At the ML-r2SCAN level, the Au impurity in Al at T = 400 K shows a free energy of solute segregation to grain boundaries of -0.47 eV.

At the ML-r2SCAN level, the Se impurity in Cu at T = 750 K shows a free energy of solute segregation to grain boundaries of -0.79 eV.